monoclinic Dy<sub>5</sub>TaNbO<sub>12</sub> (C2, #5) / ML-r2SCAN+U / stiffness matrix element C<sub>33</sub>: 271 GPa
orthorhombic Ca<sub>2</sub>MgSe<sub>3</sub> (Immm, #71) / ML-r2SCAN / stiffness matrix element C<sub>33</sub>: 109 GPa